Ta5Ni6Rh [Fmm2] by ML-DFT-r2SCAN => resistivity times mean free path along best axis 12.4 ×10⁻¹⁶ Ω m²
C16H11Cl4CsO6 [P-1] by ML-r2SCAN+rVV10 shifted to the HSE06 gap => birefringence at long wavelengths 0.246
ZnInGaO3S [P1] by ML-r2SCAN and r2SCAN+rVV10 => electronic polarisability 13.5 Å³ per formula unit
Ba3SiN3 [Cmce] by ML-r2SCAN+rVV10 => density 5.30 g/cm³
Nd3MnGaSe7 [P63] by ML-DFT-r2SCAN (remark: 4f moments left out) => magnon bandwidth 36 meV
BaY2HfP2O11 [C2/c] by ML-DFT-r2SCAN => electron density of states mass 3.4 m_e
Y8Co10SbMo [Pm-3m] by ML-DFT-r2SCAN => sunlight absorbed by an opaque piece 48.1 %
V-ended V3Si(001)/Ni(111) interface by ML-r2SCAN+rVV10 => spacing 1.69 Å
Sr2YMn2AlO7 [Ima2] by ML-r2SCAN+U => highest longitudinal phonon frequency at gamma 827 cm-1
Sc8In2Cu7NiGe14Pd8 [P2/m] by ML-DFT-r2SCAN => reflectance (450 nm) 50.7 %
Sr6VSc(BO3)6 [R-3], absolute temperature 300 K by ML-DFT-r2SCAN => median free path (heat carriers) 21.7 nm
SrAu2GeSe3S [P1] by ML-r2SCAN+SOC => valence spin splitting coefficient α 0.3311 eV Å